Estimated by a model fitted to DFT

Crystal  Symmetry  Case  Functional  Remark  Result
bulk 2H-WSe2  -  C substituting for Se next to Mg in place of one W atom  ML-HSE06  shallow levels aren't counted  -1/-2 level below the conduction band minimum 0.62 eV
α-quartz SiO2  P3221  oxygen in place of one silicon atom beside substitutional boron on the silicon sublattice  ML-predicted HSE06  shallow levels aren't counted  +1/0 thermodynamic level (from VBM) 1.71 eV
bixbyite Y2O3  -  Sn on Y's site next to interstitial N  surrogate HSE06  -  stabilization energy of the pair in Sn_Y(+1) + N_i(+3) → Sn_Y–N_i(+4) -0.03 eV
ZnO  P63mc  diffusing Pt interstitials with charge +2, wurtzite  surrogate r2SCAN  -  migration enthalpy 1.27 eV
h-BN  P63/mmc  Ga_N-Li_B complex  ML-predicted HSE06  shallow levels aren't counted  +4/+3 level below the conduction band minimum 5.44 eV
monoclinic HfO2  -  complex of Y on the Hf site and an extra, interstitial O atom  estimated HSE06  -  complex binding energy, Y_Hf(-1) + O_i(-2) → Y_Hf–O_i(-3) -0.07 eV
wurtzite AlN  -  1NN complex of Ge on the Al sublattice with the Fe-on-Al substitution  estimated HSE06  shallow levels aren't counted  thermodynamic charge transition level (0/-2) from the valence band 5.11 eV
wurtzite GaN  -  Hf atom occupying a Ga site paired with a F interstitial  ML-HSE06  -  Fermi-level-dependent binding energy at mid-gap 1.03 eV
SnO2  -  N_i(-1), rutile  ML-predicted HSE06  -  hopping barrier for long-range diffusion 1.7 eV
4H-SiC  -  Na substituting for C immediately neighbouring one Pt atom in place of a host Si atom  estimated HSE06  -  binding energy (positive if they attract) (Na_C(+3) + Pt_Si(0) → Na_C–Pt_Si(+3)) 1.91 eV
AlAs  -  mobile interstitial Sb in charge state 0, zinc-blende  ML-estimated HSE06  -  migration barrier 0.83 eV
θ-Al2O3  -  Si substituting for Al and Ca substituting for Al side by side  surrogate HSE06  shallow levels aren't counted  location of ε(+2/+1) above the valence band edge 0.04 eV
bixbyite In2O3  -  one Hf atom in place of a host In atom next to an extra Be atom between lattice sites  surrogate HSE06  -  binding energy (positive if they attract) (Fermi level at the host's own trapped hole's level) -0.73 eV
zinc-blende InP  F-43m  single La atom replacing In next to O at a site normally held by P  ML-HSE06  -  binding energy for La_In(0) + O_P(+1) → La_In–O_P(+1) 0.71 eV
rhombohedral LaAlO3  -  substitutional N on the O site next to the In-on-La substitution  ML-HSE06  -  complex binding energy, In_La(+1) + N_O(+4) + h⁺ → In_La–N_O(+6) 0.74 eV
HfSiO4  I41/amd  K_Hf-Zn_Hf complex  ML-predicted HSE06  shallow levels aren't counted  (+1/0) level measured from the valence band maximum 0.6 eV
ZnSe  -  Pt interstitial [+2], zinc-blende  ML-predicted r2SCAN  -  activation energy for migration 0.78 eV
InGaZnO4  P2/m  Al on In's site next to Ca on In's site, an ordered alloy  surrogate HSE06  shallow levels aren't counted  ε(+1/0) referenced to the valence band edge 0.23 eV
cubic Sc2O3  Ia-3  As-on-Sc substitution paired with the H interstitial at nearest-neighbour distance  ML-HSE06  -  binding energy (positive if they attract) (As_Sc(-2) + H_i(-1) → As_Sc–H_i(-3)) 0.49 eV
CuAu-I ordered InGaAs2  P-4m2  substitutional carbon on the arsenic sublattice paired with interstitial oxygen, an ordered alloy  ML-HSE06  -  binding energy with the Fermi level at mid-gap 0.55 eV
zinc-blende GaP  -  single Cd atom replacing Ga immediately neighbouring the Be-on-Ga substitution  ML-predicted HSE06  -  fixed-charge binding energy (q = -2) -0.29 eV
zircon, ZrSiO4  -  Pd in interstitial configuration with charge +2  ML-predicted r2SCAN  -  migration barrier 0.82 eV
MgO  Fm-3m, #225  substitutional Sc on the Mg site neighboring vanadium in an interstitial position  ML-DFT-HSE06  shallow levels aren't counted  charge-state transition level (+2/+3) referenced to the VBM 3.4 eV
m-ZrO₂  -  N on the O site neighboring the vanadium interstitial  ML-estimated HSE06  shallow levels aren't counted  charge-state transition level (5+/6+) referenced to the VBM 1.04 eV
NiSi2  Fm-3m  vacancy-assisted Cu on Si sites (with V_Si), fluorite-type  ML-r2SCAN  -  migration enthalpy 1.67 eV
β-Ga2O3  C2/m  Li_Ga substitution paired with niobium in place of one gallium atom  ML-estimated HSE06  -  complex binding energy, Li_Ga(-1) + Nb_Ga(+2) → Li_Ga–Nb_Ga(+1) 1.38 eV
anatase TiO2  -  Br substituting for O paired with Te in place of one O atom  ML-HSE06  shallow levels aren't counted  transition level below conduction band (+7/+5) 2.32 eV
zinc-blende SiGe  -  S-on-Ge substitution in the first coordination shell of Sb at a site normally held by Si, an ordered alloy  ML-predicted HSE06  -  binding energy (positive if they attract) (between neutral defects) 1.1 eV
silicon  -  interstitial iron beside a C_i interstitial  estimated HSE06  -  charge-conserving binding energy for C_i(0) + Fe_i(+1) → C_i–Fe_i(+1) 1.09 eV
tungstenite (WS2)  P63/mmc  lithium interstitial beside a potassium interstitial  ML-predicted HSE06  -  binding energy (positive if they attract) (K_i(+1) + Li_i(+1) → K_i–Li_i(+2)) -0.35 eV
CaF2  Fm-3m  Cl occupying one F site next to substitutional Hf on the Ca site  ML-estimated HSE06  -  binding energy when E_F lies at the conduction band's bottom 0.79 eV
ZrN  -  Ru(Zr) diffusing via V(Zr), rock-salt  ML-predicted r2SCAN  -  rate-limiting migration barrier 3.88 eV